Values estimated by a neural network for known or invented materials (not calculations).

| Compound | Method | Remark | Barrier height Φ_Bn [eV] |
|---|---|---|---|
| monolayer GaTe on NbN(100) | ML-r2SCAN+rVV10 with HSE06 band edges | this method failed a lab check | 0.28 |
| monolayer MoS2 on Y(0001) | ML-r2SCAN+rVV10 with HSE06 band edges | this method failed a lab check | 0.53 |
| monolayer GeSe on CuZn(110) | ML-r2SCAN+rVV10 with HSE06 band edges | this method failed a lab check | 0.97 |
| monolayer MoSSe (S side down) on Cu3Au(111) | ML-r2SCAN+rVV10 with HSE06 band edges | this method failed a lab check | 0.39 |
| Au (110)/single-layer PtSe2 contact | ML-r2SCAN+rVV10 with HSE06 band edges | this method failed a lab check | 0.79 |
| monolayer PtS2 on Zr(10-10) | ML-r2SCAN+rVV10 with HSE06 band edges | this method failed a lab check | 1.99 |
| graphite/single-layer PtTe2 contact | ML-r2SCAN+rVV10 with HSE06 band edges | this method failed a lab check | 0.63 |
| Cu3Au (111)/single-layer WSSe (S side down) contact | ML-r2SCAN+rVV10 with HSE06 band edges | this method failed a lab check | 0.47 |
| Td-WTe2/single-layer Bi2Te3 contact | ML-r2SCAN+rVV10 with HSE06 band edges | this method failed a lab check | -0.25 |
| Pt (100)/single-layer SnS2 contact | ML-r2SCAN+rVV10 with HSE06 band edges | this method failed a lab check | 0.40 |
| CoSi2 (111)/single-layer α-In2Se3 (octahedral In down) contact | ML-r2SCAN+rVV10 with HSE06 band edges | this method failed a lab check | -0.38 |
| Ru (11-20)/single-layer HfS2 contact | ML-r2SCAN+rVV10 with HSE06 band edges | this method failed a lab check | 0.63 |